Estimates from a network trained on simulations for materials that may not exist (not calculations).

ML-DFT-r2SCAN predicts that Ba4Mg3Ir6Pd23 (Fm-3m, #225) has a compression modulus of 131 GPa.
ML-DFT-r2SCAN predicts that Fe2Ti3Si2O13 (P31m, #157) has a static dielectric constant κ of 20.
ML-r2SCAN+rVV10 with HSE06 band edges gives monolayer PtS2 on Hf(10-10) (remark: this method failed a lab check) an n-type Schottky barrier height of 2.0 eV.
ML-DFT-r2SCAN gives the neutral point defect V_C in 312 MAX phase Ti3GeC2 (C-rich regime) a defect formation energy of 2.7 eV.